Surrogate-model predictions for known or invented materials (not first-principles results)

With ML-r²SCAN, we obtain for monoclinic sodium cobalt silicate a largest ωLO among the polar modes of 1000 1/cm.
With ML-r2SCAN+rVV10 and r2SCAN, we obtain for C10H4F2 [P21/c] a largest ωLO among the polar modes of 3136 1/cm.